Estimates from a network trained on simulations for possibly hypothetical materials

compound	symmetry	system	method	remark	result
BiSbO4	C2/c	Te on Sb's site, in the growth that favours it most	ML-r²SCAN with HSE06 band edges	further charges may be stable	defect formation energy E^f for a mid-gap Fermi level 0.11 eV
RhAu2Cr6	Immm	-	ML-r²SCAN	-	predicted band gap 0.00 eV
Cd4TeSeS2	I-42m	-	ML-r²SCAN and r²SCAN+rVV10	-	low-frequency dielectric constant 9.8
C2/m NbSb2(10-1) on Pca21 HfO2(210)	-	-	ML-r²SCAN+rVV10 with HSE06 band edges	this method failed a lab check	n-type Schottky barrier height 2.60 eV